# ML estimates for known or invented materials (not simulated directly)

| compound | method | remark | result |
|---|---|---|---|
| P21/c HfO2(11-1)/I4/mmm Ca4P2O(001) interface | ML-r2SCAN+rVV10 with HSE06 band edges | - | valence-band offset (HfO2 minus Ca4P2O) -3.35 eV |
| Pmmn Cu3Sn(100) on top of Pm-3m KMgH3(100) | ML-r2SCAN+rVV10 with HSE06 band edges | this method failed a lab check | barrier height ΦBn 1.44 eV |